Estimated by a model fitted to DFT

[surrogate r²SCAN+rVV10] hexagonal Ti2GaC(0001) with an inverse perovskite Ti3InN(111) overlayer: work of separation = 4.74 J/m²